Estimates, from a fitted model

Nominal ML-estimated refractive index n of Ag<sub>2</sub>CaO<sub>2</sub>: 2.32